formula; symmetry; case; functional; remark; result
RuO2 on InGaP2(110); -; -; ML-DFT (r2SCAN); -; interfacial energy γ -2.60 J/m^2
Ti8Fe2O19; P-1; Ti_Fe; ML-r2SCAN with HSE06 band edges; further charges may be stable; (0/+) charge transition level above the VBM 3.05 eV
bilayer SrHBr; -; -; ML-r2SCAN+rVV10; this method failed a lab check; separation energy per unit area 0.320 J/m^2
(100) PbMg3LaLiSe6 surface; I41/amd; -; ML-r2SCAN+rVV10; -; E_vac − E_VBM 4.73 eV